Machine-learning estimates, not calculations

| compound | method | remark | ideal work of separation (W_sep) [J/m^2] |
|---|---|---|---|
| MgAg (111)/RbSmO₂ (0001) interface | ML-r2SCAN+rVV10 | this method failed a lab check: work of separation | 0.36 |